Rough figures, taken from calculations and perturbed at random

{"formula": "monoclinic HfO2", "sg": "P21/c", "case": "Sc on Hf's site next to Ti on Hf's site", "xc": "approximate HSE06", "remark": "the host may rearrange around Sc_Hf–Ti_Hf(+1)", "E(+2/+1) - E_VBM [eV]": -0.59}
{"formula": "Si (silicon)", "case": "Si_i-Ga_Si pair", "xc": "approximate HSE06", "remark": "Ga_Si–Si_i(+1) has rearranged away from the named sites", "binding energy Eb (Fermi level in the middle of the gap, energy cost of separating the pair) [eV]": 1.78}
{"formula": "4H-silicon carbide", "sg": "P63mc, #186", "case": "N_C-Mg_Si pair", "xc": "approximate HSE06", "binding energy Eb (Mg_Si[-1] + N_C[+1] ⇌ (Mg_Si–N_C)[0], energy cost of separating the pair) [eV]": 1.63}
{"formula": "GaN (gallium(III) nitride)", "case": "C_N-B_Ga pair", "xc": "approximate HSE06", "remark": "B_Ga–C_N(+3) has rearranged away from the named sites", "E(+3/0) - E_VBM [eV]": 0.39}